{"formula": "melt-quenched amorphous Ti19.4Zr10.2Al4.4O65.9", "xc": "ML-r2SCAN+rVV10", "remark": "a learned potential made the glass", "Young's modulus (Y) [GPa]": 132}
{"formula": "melt-quenched amorphous hafnium-silver-selenium (54 at.% Hf, 35 at.% Ag and 11 at.% Se)", "xc": "ML-r2SCAN+rVV10", "remark": "a learned potential made the glass", "Young's modulus (Y) [GPa]": 79}
{"formula": "melt-quenched amorphous arsenic-antimony (42 at.% As and 58 at.% Sb)", "xc": "ML-r2SCAN+rVV10", "remark": "a learned potential made the glass", "Young's modulus (Y) [GPa]": 33}
{"formula": "amorphous iron-cobalt-boron (50 at.% Fe, 16 at.% Co and 34 at.% B)", "xc": "ML-r2SCAN", "remark": "a learned potential made the glass; the modulus is about 15% above a fully relaxed glass's", "Young's modulus (Y) [GPa]": 212}